Estimated by a model fitted to DFT

| Compound | Method | Remark | Work of separation W_sep [J m⁻²] |
|---|---|---|---|
| CoPt(001) on top of barium fluoride (110) | estimated r²SCAN+rVV10 | this method failed a lab check: work of separation | 0.5 |